These calculated values have been blurred a little, so none is exact

Aluminum substituting for silicon paired with chlorine on the carbon site in 4H-SiC was studied in approximate HSE06, where its binding energy for all-neutral constituents equals 3.97 eV.
Within approximate HSE06, a nearest-neighbor pair of the Zn vacancy and a W_In substitution in crystalline InGaZnO4, with Ga and Zn ordered in rows (remark: W_In(+3) may not be converged; the host may rearrange around v_Zn(+1); a lower state of v_Zn(+1) may be missing) is found to have a binding energy with the Fermi level at the valence band's top of -1.13 eV.